Neural-network predictions for materials that may not exist (not simulated directly):

Ba2Nd7O18 in No. 2 was studied in ML-DFT-r2SCAN, where its vibrational free energy (600 K) equals -89 meV/atom. Within ML-DFT-r2SCAN, Bi2Al8O15 in No. 2 is found to have an estimated least direct gap of 3.81 eV. Within ML-r²SCAN+rVV10, Y2CrTe in No. 166 is found to have a states at Fermi level of 0.387 per eV per atom. SrBaAg2Sb2 in No. 164 was studied in ML-r²SCAN+rVV10, where its elastic constant (C12) equals 39 GPa. yttrium metaphosphate in No. 9 was studied in ML-DFT-r2SCAN, where its ionic permittivity equals 3.21. Within ML-DFT-r2SCAN, TaNb4Ga3 in No. 140 is found to have an elastic constant (C13) of 103 GPa. Ta20Mn2Fe3C10Se5 in No. 38 was studied in ML-DFT-r2SCAN, where its reflectance (633 nm) equals 53.2 %. Within ML-DFT-r2SCAN, Pr12Fe6Ga in Im-3 (remark: 4f moments left out) is found to have a magnetisation of 0.141 T. La9Mg8As6Au4 in No. 36 was studied in ML-DFT-r2SCAN, where its resistivity times mean free path along worst axis equals 135 ×10⁻¹⁶ Ω m². PaMgScZn in F-43m was studied in ML-DFT-r2SCAN, where its Poisson ratio equals 0.275. Mg9Mn3SnPt4 in No. 11 was studied in ML-DFT-r2SCAN, where its magnetisation equals 0.005 T. Within ML-DFT-r2SCAN, ZrRhSiGa in No. 216 is found to have a reflectance (dip in reflectance) of 44.6 %. Within ML-r²SCAN+rVV10, Pt(001) on Pt2Si(112) (ThH2 structure) (remark: this method failed a lab check) is found to have a work of adhesion (at most twice the metal's surface energy) of 3.81 J/m². LaYScAlO6 in No. 86 was studied in ML-DFT-r2SCAN, where its volume equals 11.7 Å³/atom. Within ML-DFT-r2SCAN, V6ZnAl in No. 38 is found to have a reflectance (450 nm) of 54.5 %. Y4Al5Tl5Ge10 in R-3m was studied in ML-DFT-r2SCAN, where its bulk over shear modulus equals 1.96.